Surrogate-model predictions (not simulated directly)

Compound, Symmetry, Case, Theory, Remark, Result
Li3AgPu2Se6 (100) surface, C2/m, -, an ML model of the study of adsorption in HSE06+D4 (starting from r²SCAN's structures), -, E_ads of CO (HSE06+D4) -0.43 eV
ordered Ca3Ta0.5Nb0.5P3O (101) surface, P-1, -, ML-r²SCAN+rVV10, -, valence band maximum below the vacuum level 4.03 eV
SrMgZnP2, P3m1, -, ML-DFT-r2SCAN, -, shear elastic modulus 44.2 GPa
RbBa3Ir6O19 (112) surface, P1, -, ML-DFT-r2SCAN, -, surface energy γ 0.88 J/m2
Mg2HgBeS4, I-42m, "Hg vacancy, in the growth that favours it most", ML-r²SCAN with HSE06 band edges, further charges may be stable, formation energy with the Fermi level at midgap 1.94 eV
inverse perovskite Ti3InN (221) surface, -, -, ML-DFT-r2SCAN, -, E_vac − EF 3.88 eV
BiP, R3m, -, "ML-r²SCAN+rVV10, quasi-harmonic to first order", -, direction-averaged linear expansion coefficient αL(300 K) computed with the r2SCAN functional 10.2 ×10⁻⁶ K⁻¹
"HgMgS (Hg fraction 0.1875)/AlGaAs (Al fraction 0.9375) heterostructure, (001) orientation, at the in-plane lattice constant of Hg0.125Mg0.875S", -, -, ML-HSE06 + spin-orbit coupling, this method failed a lab check, CBM of Al0.9375Ga0.0625As relative to Hg0.1875Mg0.8125S 0.43 eV
CaCuOTe, P2_1/m, -, ML-DFT-r2SCAN, -, shear elastic modulus 20.4 GPa
AcCrO4Cl, C2/m, "fluorine atom occupying an oxygen lattice site (F_{O}), in the growth that favours it most", ML-r²SCAN with HSE06 band edges, further charges may be stable, formation energy with the Fermi level at midgap 0.78 eV
Mn2Co12P7, P2_1/m, -, ML-DFT-r2SCAN, -, mean linear CTE at 300 K 11.1 ×10⁻⁶ K⁻¹
SiGe(110) with a SrVO3 overlayer, -, -, ML-r²SCAN with HSE06 band edges, this method failed a lab check, φBn 0.68 eV